Machine-learning estimates, not calculations

Compound; System; Functional; Result
monoclinic HfO2; La substituting for Hf next to interstitial Fe; ML-predicted HSE06; E_B (neutral) 3.42 eV
θ-Al2O3; As on O's site next to La on Al's site; ML-predicted HSE06; complex binding energy with E_F at the conduction band's bottom 0.24 eV
3C-SiC; F atom occupying a Si site paired with Sc at a C site; estimated HSE06; binding energy at E_F = the valence band's top 1.66 eV